A fitted model's guesses.

Compound  Symmetry  Functional  Result
K3Ag3Ta2S8  C2  ML-r²SCAN+rVV10  electron effective mass 2.3 m0
In2HgTeS3  #10  ML-r²SCAN+rVV10  mean κ_lat at room temperature with no phonon–isotope scattering (r2SCAN phonon BTE) 1.2 W m-1 K-1
Ga2P6N13  Pna21  ML-r2SCAN  mean linear CTE at room temperature 3 ppm/K
AlGaN2(010) (Pmc2_1) [wurtzite (10-10)]/potassium bismuth sulfide (11-20) (R-3m) heterointerface  -  ML-r²SCAN+rVV10 with HSE06 band edges  valence-band offset (AlGaN2 minus KBiS2) -0.5 eV